# A fitted model's guesses for possibly hypothetical materials

We ran ML-r²SCAN+rVV10 with HSE06 band edges on Fm-3m CaS(100) on P3221 SiO2(10-10) and found that its valence-band edge of CaS above that of SiO2 is 2.42 eV. We ran ML-r²SCAN+rVV10 with HSE06 band edges on orthorhombic Ca3VN3(010) deposited on tetragonal MnF2(100) and found that its valence-band edge of Ca3VN3 above that of MnF2 is 2.47 eV.